# Properties predicted by machine learning for materials that may not exist (not simulated directly)

crystal; space group; functional; mean sound velocity vm [km/s]
SrCaH3F; R-3, no. 148; ML-r2SCAN meta-GGA; 3.42
C36H34N2; P-1; ML-r²SCAN+rVV10; 2.17
TlLi5S6; I41/a, no. 88; ML-r²SCAN+rVV10; 2.79
VRhAg; P-62m, no. 189; ML-r2SCAN meta-GGA; 2.61
Ru2Ge4Pd; R-3m, no. 166; ML-r2SCAN meta-GGA; 2.53
BaCuAl2; Cmcm, no. 63; ML-r2SCAN meta-GGA; 2.97
La2Y2Fe3Ge; P4/mmm; ML-r2SCAN meta-GGA; 2.29
Ga4AsS3; I4/mmm, no. 139; ML-r2SCAN meta-GGA; 3.14
CsInSiO4; R-3, no. 148; ML-r2SCAN meta-GGA; 2.31
TiZn2Ga; P4/mmm, no. 123; ML-r2SCAN meta-GGA; 3.71
Sc6Co8RuRh3; Pc, no. 7; ML-r2SCAN meta-GGA; 2.91
DyFeTeO6; P-31c, no. 163; ML-r²SCAN+U; 3.78
C4H2O4Sr; C2, no. 5; ML-r²SCAN+rVV10; 3.17
Ca2AuSb7; P4mm, no. 99; ML-r2SCAN meta-GGA; 1.42
MnGaAlO4; Cmcm, no. 63; ML-r²SCAN+U; 3.95
Mg5HfRh6; Cmmm, no. 65; ML-r2SCAN meta-GGA; 3.22